These notes report only estimates from a machine-learned model of what the named methods would give, not calculations or measurements. Some random noise has been added.

As for interstitial Nb and the Mo interstitial side by side in monoclinic HfO2 (remark: all defects neutral), the defect-pair binding energy with ML-HSE06 comes out at 1.17 eV.
Evaluating the interfacial work of separation for the Mo(110)/TiN(110) (rock salt structure) stack with 0.55 ML of S between the layers (remark: not checked against measurements) with ML-r2SCAN gives 1.5 J/m2.
Based on ML-HSE06, the pairwise binding energy for Sb substituting for O next to a single Hf atom replacing Ti in tetragonal SrTiO3 (remark: all defects neutral) is estimated at -0.73 eV.
Note on the Sc_Si substitutional defect and the Ag_i defect side by side in Si (Fd-3m): neutral-state binding energy with ML-HSE06 is about 3.12 eV.
When interstitial O at the buried interface of Nb3Rh-covered Si(110) (remark: an idealized interface) is treated with ML-r2SCAN, the interfacial segregation energy is about -0.8 eV.
Going by ML-HSE06, the binding energy (drop in energy from two distant neutral defects to one neutral pair) for BN (P63/mmc) containing H substituting for N and Ga occupying one B site as nearest neighbours should be about 4.4 eV.
The entry for Mo(110) deposited over Cl at a coverage of 0.60 ML on LaAlO3(10-10) (rhombohedral perovskite structure) (remark: this method failed a lab check: a work of adhesion's change between two substrates) records the ML-r2SCAN+rVV10 work of separation (relaxed separated slabs minus the joined interface, per unit area, with the impurity on its preferred side) as 0.5 J/m2.
Within ML-HSE06, the neutral-state binding energy for the Cu_Ti substitutional defect directly beside one Te atom in place of a host O atom in rutile TiO2 comes to 3.4 eV.
Going by ML-r2SCAN+rVV10, the work of separation (relaxed, with the impurity staying on whichever surface gives the lower energy) for WSi-ended W5Si3(110) (W5Si3 structure) coated with NiAl(110), with 7.5e14 Cl atoms per square centimetre at the boundary (remark: this method has passed no lab check, and failed one on pairs that react) should be 0.4 J/m2.
For the segregation energy per atom (most stable interface position minus a position inside the semiconductor) for an extra Pt atom between lattice sites located at the Si(001)/amorphous Y0.8Sr0.2O1.4 boundary (remark: an idealized interface; a learned potential made the glass), the ML-r2SCAN value is -0.4 eV.
ML-HSE06 puts the interstitial detachment energy (cost of moving the added interstitial far from the cluster, all species neutral) for the complex formed when an interstitial Cu atom joins the Mg4V complex in silicon at 2.6 eV.
Density functional theory with ML-r2SCAN puts the relaxed separation work (lower of the values for leaving the impurity on the film or on the substrate) for an overlayer of Pd(111) on tugarinovite-type MoO2(100) with 1.1e15 Mn atoms per square centimetre at the buried interface (remark: not checked against measurements) at 2.28 J/m2.
The value we adopt for the ML-HSE06 neutral-state binding energy of Se occupying one As site paired with the Al-on-Ga substitution at nearest-neighbour distance in GaAs is about 0.4 eV.
[ML-r2SCAN] The interface segregation energy (lowest-energy interface site minus semiconductor bulk site) for Os (hcp) on SiGe(001) with substitutional P on the Si site at the interface (remark: an idealized interface) is about -1.13 eV.
